Learned estimates of DFT results for real and hypothetical materials (not first-principles results):

## NaSbO3/NaTaO3 on AgNbO3(001)
an ML model of a dielectric-dependent hybrid + SOC results
remark: this method failed a lab check
hole barrier from the first layer into the second: -0.38 eV

## ferroelectric orthorhombic HfO<sub>2</sub>(210) on WSe<sub>2</sub>(0001)
ML-r2SCAN+rVV10 with HSE06 band edges results
valence offset (film less substrate): -2.19 eV

## triclinic BCrN<sub>2</sub> (P-1)
ML-r2SCAN results
electron effective mass: 1.65 m_e

## rhombohedral ZnGa<sub>4</sub>As<sub>4</sub>S (R3m)
ML-HSE06 with spin-orbit coupling where it matters, over all directions results
electron effective mass: 0.092 m_e

## c-BN(110)–NbAu<sub>2</sub> interface
ML-r2SCAN with HSE06 band edges results
remark: this method failed a lab check
electron barrier: 2.86 eV

## monoclinic CuMg<sub>2</sub>P<sub>2</sub>O<sub>8</sub> (P2<sub>1</sub>/c)
ML-r2SCAN and HSE06 results
electronic permittivity: 2.71

## orthorhombic Sc<sub>4</sub>O<sub>3</sub>N<sub>2</sub> (Cmcm)
ML-HSEsol results
estimated band gap: 2.45 eV

## TiGe<sub>2</sub>(111) grown on Sb(0001)
ML-r2SCAN+rVV10 results
remark: this method failed a lab check
work of separation: 0.59 J/m²

## tetragonal In<sub>8</sub>Te<sub>3</sub>Se<sub>16</sub>S (I4/m)
ML-r2SCAN+rVV10 results
estimated band gap: 1.60 eV

## Ca2CdSeS2 (P3m1), (01-11) surface
ML-r2SCAN results
surface energy: 0.53 J/m2

## (112)-oriented tetragonal calcium zinc ruthenium oxide Ca<sub>2</sub>ZnRuO<sub>6</sub> surface (I4/m)
ML-r2SCAN results
surface energy: 0.91 J/m2

## SiGe(110) on SrTiO<sub>3</sub>(100), fit 3
ML-r2SCAN+rVV10 with HSE06 band edges results
valence offset (film less substrate): 2.92 eV

## junction between Sr<sub>x</sub>Pb<sub>1−x</sub>SnO<sub>3</sub> (x = 0.5) and PbSnO<sub>3</sub>, (001) orientation, at the in-plane lattice constant of SrTiO<sub>3</sub>
an ML model of a dielectric-dependent hybrid + SOC results
remark: this method failed a lab check
electron barrier from the first layer into the second: -0.29 eV

## Pm-3m Ti3AlC(100) on C2/m Al2O3(100)
ML-r2SCAN+rVV10 with HSE06 band edges results
remark: this method failed a lab check
electron barrier: 1.79 eV

## Na5Gd4Si4O16F (I-4), F vacancy
ML-r2SCAN with HSE06 band edges results
remark: further charges may be stable
transition level above valence band (+1/0): 4.96 eV

## La5Ti4OsO18 (R3)
ML-r2SCAN+U results
shear modulus: 74 GPa